At the ML-r2SCAN+rVV10 level, a-(Sc2O3)0.242(TiO2)0.422(GeO2)0.236(WO3)0.099 (remark: a learned potential made the glass) shows an elastic modulus (E) of 104 GPa. At the ML-HSEsol level, tetragonal Mg2GeSb2TeS6 (space group I-42m, #121) shows a static εr of 25.0. According to ML-r2SCAN+rVV10, trigonal BaRhV2O8 (0001) (space group P-3, #147) has an E_vac − E_VBM of 5.17 eV. At the ML-DFT-r2SCAN level, the neutral V_{Cu} defect in trigonal Cu5Sn (space group P-3m1, #164) (Cu-rich) shows a formation enthalpy of 0.16 eV. According to ML-r2SCAN+rVV10 with HSE06 band edges, Bi(0001)/Zr-ended SrZrO3(101) has an Ec − EF at the interface of 2.61 eV. According to ML-DFT-HSE06, a-Ga21Si8Te10Se61 (at.%) (remark: a learned potential made the glass) has an estimated E_gap (excl. tail states) of 1.96 eV. At the ML-r2SCAN+rVV10 level, rhombohedral ZnAlSbTe (11-20) (space group R3m, #160) shows an E_vac − E_VBM of 5.21 eV. At the ML-DFT-r2SCAN level, triclinic Ba6Sr2Lu3Tl3Te9O8 (space group P-1, #2) shows an estimated band gap of 0.74 eV. At the ML-r2SCAN+rVV10 level, ZrC(100)/ML GeS shows an unrelaxed work of separation W_sep of 1.03 J m⁻². At the ML-r2SCAN+rVV10 level, monoclinic Ba8PdP5 (space group P21/m, #11) shows a bulk modulus of 32.8 GPa. At the ML-DFT-r2SCAN level, monoclinic K4Lu(CO3)3Cl (space group Cc, #9) shows an estimated band gap of 5.21 eV. At the ML-DFT-r2SCAN level, a W3Cu gate electrode on amorphous HfO2 (remark: a learned potential made the glass) shows an unrelaxed work of separation of 2.38 J m⁻². According to ML-DFT-HSE06, the S_{F} defect in orthorhombic CH10AlFN2O6P2 (space group Cmcm, #63) (remark: further charges may be stable) has a (0/-) thermodynamic transition level above the valence band edge of 3.69 eV. At the ML-DFT-HSE06 level, a-(SrO)0.67(SiO2)0.283(Y2O3)0.047 (remark: a learned potential made the glass) shows an estimated energy gap including band tails of 4.68 eV. According to an ML model of the study of a defect (r2SCAN+rVV10, against HSE06's band edges), the P_{Se} defect in monoclinic SrAl4Zn2P2Se2S4 (space group Pm, #6) (remark: further charges may be stable) has a formation energy of the defect with the Fermi level at mid-gap, under growth conditions that favour it of 0.48 eV. According to ML-RPBE, tetragonal Cu9Zn2Ga (102) (space group P4/mmm, #123) has an E_ads(H) from RPBE of -0.14 eV.